Machine-learning estimates for real and hypothetical materials (not simulated directly):

We ran ML-r²SCAN+rVV10 with HSE06 band edges on a film of Be(0001) on Nb2O5(100) and found that its n-type Schottky barrier is 0.5 eV.

We ran ML-r²SCAN on a neutral Sn vacancy in SrNiIrSn2 in P4/nmm (Sn-rich) and found that its E_form is 2.1 eV.

When non-crystalline Ag27Se52S21 is calculated with ML-r²SCAN (remark: a learned potential made the glass), the static dielectric constant is 19.

We ran ML-HSE06 on non-crystalline Si19As27S54 (remark: a learned potential made the glass) and found that its predicted band gap excluding tail states is 2.9 eV.

We ran ML-r²SCAN with hybrid band edges on the Hf0.9Ba0.1O1.9/InAlAs2 insulator-semiconductor interface (remark: a learned potential made the glass; this method failed a lab check) and found that its electron injection barrier is 1.9 eV.

When a magnesium interstitial defect (Mg_i) in dizinc titanate in Imma, #74 is calculated with an ML model of the study of a defect (r²SCAN, against HSE06's band edges, with one trapped carrier's self-interaction removed) (remark: further charges may be stable), the formation energy of the defect with the Fermi level at mid-gap, under growth conditions that favour it is 0.2 eV.

We ran ML-r²SCAN with hybrid band edges on the Hf0.8Ta0.2O2.1/GaAs insulator-semiconductor interface (remark: a learned potential made the glass; this method failed a lab check) and found that its electron injection barrier is 1.8 eV.

We ran ML-r²SCAN on the (111) surface of Sc4InN2 in Cmcm and found that its electron work function is 3.4 eV.

We ran ML-PBEsol+U on La2SrIrO6 in C2/c and found that its optical dielectric constant is 6.1.

We ran ML-r²SCAN+rVV10 with HSE06 band edges on F-43m NbFeSb(110) on C2/m SrBi2O4(100) and found that its valence band lineup (film measured from the substrate) is 2.7 eV.

We ran an ML model of a learned potential on non-crystalline Sb43As16Se41 and found that its ρ is 5.3 g/cm³.

When YRh5 in contact with CdZnTe2(001) is calculated with ML-r²SCAN, the interface energy is -0.3 J m-2.